Estimates for ideal, clean interfaces

P42/mnm CrO2(100) on Fd-3m LaNi2(110) was studied in ML-predicted r2SCAN+rVV10, where its work of separation equals 3.82 J/m².

Within ML-predicted r2SCAN+rVV10, Cmcm VB(010) covered by P63/mmc PdTe(0001) is found to have a work of separation of 3.62 J/m².

Within ML-predicted r2SCAN+rVV10, the WB(110) (α-MoB structure)–Sb(0001) interface (remark: this method has passed no lab check, and failed one on pairs that react) is found to have a work of separation of 1.04 J/m².

Within ML-predicted r2SCAN+rVV10, P2/c YTaO4(010) covered by Fm-3m PrH2(111) (remark: this method failed a lab check: work of separation) is found to have a work of separation of 1.12 J/m².